Estimates from a network trained on simulations for materials that may not exist (not first-principles results):

| Crystal | Space group | Method | n∞ |
|---|---|---|---|
| CsTiCl3 (cesium titanium trichloride) | C2 | ML-r2SCAN+U+rVV10 shifted to the HSE06 gap | 1.8 |
| La2NSbO7 | Imma | ML-r2SCAN+U shifted to the HSE06 gap | 2.0 |
| C13H9N3O6S2 | P-1 | ML-r2SCAN shifted to the HSE06 gap | 1.9 |
| AcMnAgSb2 | P3m1 | ML-r2SCAN shifted to the HSE06 gap | 3.8 |
| Lu3ScNb4O16 | P-1 | ML-r2SCAN+U shifted to the HSE06 gap | 2.1 |
| Al2TeO6 | P42/mnm | ML-r2SCAN+U shifted to the HSE06 gap | 1.8 |
| CdMgIn2Cl6 | R-3 | ML-r2SCAN+rVV10 shifted to the HSE06 gap | 2.0 |
| Li2AgRhF6 | Fm-3m | ML-r2SCAN shifted to the HSE06 gap | 1.7 |
| BiNi2AlO6 | P-3c1 | ML-r2SCAN+U shifted to the HSE06 gap | 2.4 |
| CsKIn2I8 | R-3 | ML-r2SCAN+rVV10 shifted to the HSE06 gap | 1.9 |
| SrTlF5 | C2/c | ML-r2SCAN shifted to the HSE06 gap | 1.57 |
| C4H14Cl2O6S2Be | C2/c | ML-r2SCAN+rVV10 shifted to the HSE06 gap | 1.6 |